Machine-learning estimates, not calculations

ML-predicted r²SCAN+rVV10 predicts that I4/mmm TiAl3(001) covered by P6322 Ni3N(0001) has a work of separation per unit area of 4.5 J/m².
ML-predicted r²SCAN+rVV10 predicts that P4/mcc TaTe4(100) on P6/mmm ThNi2(0001) has a work of separation per unit area of 1.8 J/m².
ML-predicted r²SCAN+rVV10 predicts that P-6m2 TaN(10-10) on Pm-3m TiRe(110) has a work of separation per unit area of 3.8 J/m².
ML-predicted r²SCAN+rVV10 gives Pm-3m Ca3SnO(100) covered by Pnma TiSi(001) (remark: this method failed a lab check: work of separation) a work of separation per unit area of 1.3 J/m².
ML-predicted r²SCAN+rVV10 gives Pnma NiSi(111) covered by I4/m Ti5Te4(100) a work of separation per unit area of 1.3 J/m².
ML-predicted r²SCAN+rVV10 gives Fm-3m Rh2P(100) covered by P6/mmm ZrB2(11-20) a work of separation per unit area of 5.5 J/m².
ML-predicted r²SCAN+rVV10 gives Pm-3m MgAu(100) covered by P42/mnm IrO2(110) a work of separation per unit area of 4.1 J/m².
ML-predicted r²SCAN+rVV10 gives P63/mmc TaS2(0001) covered by Im-3m W(100) a work of separation per unit area of 2.9 J/m².
ML-predicted r²SCAN+rVV10 gives Immm V3B4(001) covered by P4132 Mo3Al2C(100) a work of separation per unit area of 5.8 J/m².
ML-predicted r²SCAN+rVV10 predicts that Pnnm InS(100) on P4/nmm ThOSe(001) has a work of separation per unit area of 0.4 J/m².
ML-predicted r²SCAN+rVV10 predicts that Fd-3m NdMg2(100) covered by Fm-3m TaC(100) has a work of separation per unit area of 2.1 J/m².
ML-predicted r²SCAN+rVV10 predicts that anatase-type TiO2(001) with a Cd(0001) overlayer (remark: this method failed a lab check: a work of adhesion's change between two substrates) has an interface separation energy of 0.5 J/m².
ML-predicted r²SCAN+rVV10 predicts that Pnma SrCaGe(100) covered by Pm-3m TbZn(111) (remark: this method failed a lab check: work of separation) has a work of separation per unit area of 1.6 J/m².
ML-predicted r²SCAN+rVV10 gives I4/mmm Pr2O2Te(101) covered by P63/mmc GaS(0001) a work of separation per unit area of 0.3 J/m².
ML-predicted r²SCAN+rVV10 gives Im-3m W(100) on I-4 Zr3Te(100) a work of separation per unit area of 4.1 J/m².
ML-predicted r²SCAN+rVV10 gives Pm-3m SrTl(110) on P-3m1 Mg3Sb2(0001) (remark: this method failed a lab check: work of separation) a work of separation per unit area of 1.1 J/m².